Estimated by a model fitted to DFT

## monoclinic HfO2, chromium interstitial beside a strontium atom occupying a hafnium site
surrogate HSE06 results
pair binding energy at total charge +3: 1.17 eV